Surrogate-model predictions for known or invented materials (not first-principles results)

When tetragonal Pd₇SnHf₂Te₂ (space group I4/mmm, tetragonal) is calculated with ML-DFT-r2SCAN, the unscreened free-carrier plasma energy ħω_p is 3.58 eV.
When tetragonal ZnAl₂Te₂Se₂ (space group I4mm, tetragonal) is calculated with ML-r²SCAN+rVV10, the highest phonon frequency ω_max is 398 1/cm.